Machine-learning estimates

We ran ML-r2SCAN with HSE06 band edges on interstitial In in Li2WO4 (Fddd) (in the growth that favours it most) (remark: further charges may be stable) and found that its midgap formation energy is 1.86 eV.
When a Cl interstitial in ZnAl2GeN4 (I-42m, tetragonal) is calculated with an ML model of the study of a defect (r2SCAN, against HSE06's band edges) (remark: further charges may be stable), the E_form (mid-gap Fermi level, growth conditions favoring the defect) is 8.57 eV.
When a Bi monovacancy in GaBiSe (Pm, monoclinic) (in the growth that favours it most) is calculated with ML-r2SCAN+rVV10 with HSE06 band edges (remark: further charges may be stable), the midgap formation energy is 1.25 eV.
We ran ML-r2SCAN+rVV10 with HSE06 band edges on a vanadium atom occupying a Zn lattice site in Mg3ZnSe4 (P-43m, cubic) (in the growth that favours it most) (remark: further charges may be stable) and found that its midgap formation energy is 1.01 eV.
When Na vacancy in Na2MgSnS4 (I-4) (in the growth that favours it most) is calculated with ML-r2SCAN+rVV10 with HSE06 band edges (remark: further charges may be stable), the midgap formation energy is 0.81 eV.
We ran an ML model of the study of a defect (r2SCAN+rVV10, against HSE06's band edges) on a H interstitial in PdSiSe3 (C2/m, monoclinic) (remark: further charges may be stable) and found that its E_form (mid-gap Fermi level, growth conditions favoring the defect) is 1.26 eV.
When a native Zn interstitial in Zn2SnIrO6 (I4/m, tetragonal) is calculated with an ML model of the study of a defect (r2SCAN, against HSE06's band edges) (remark: further charges may be stable), the E_form (mid-gap Fermi level, growth conditions favoring the defect) is 2.45 eV.
When a N atom occupying an O lattice site in titanite-type CaAlSiO4F (in the growth that favours it most) is calculated with ML-r2SCAN with HSE06 band edges (remark: further charges may be stable), the midgap formation energy is 1.97 eV.
When a Fe atom occupying a Sn lattice site in Ag2SnTeS2 (Imm2, orthorhombic) (in the growth that favours it most) is calculated with ML-r2SCAN+rVV10 with HSE06 band edges (remark: further charges may be stable), the midgap formation energy is 0.86 eV.
When S on P's site in Ca6Bi2AsP (P21/c) (in the growth that favours it most) is calculated with ML-r2SCAN+rVV10 with HSE06 band edges (remark: further charges may be stable), the midgap formation energy is 0.64 eV.
When a Ga atom occupying a Ge lattice site in Ca3GeO (Pm-3m, cubic) (in the growth that favours it most) is calculated with ML-r2SCAN with HSE06 band edges (remark: further charges may be stable), the midgap formation energy is 0.14 eV.
We ran ML-r2SCAN+rVV10 with HSE06 band edges on As on Al's site in AlAs (P63mc) (in the growth that favours it most) (remark: further charges may be stable) and found that its midgap formation energy is 1.53 eV.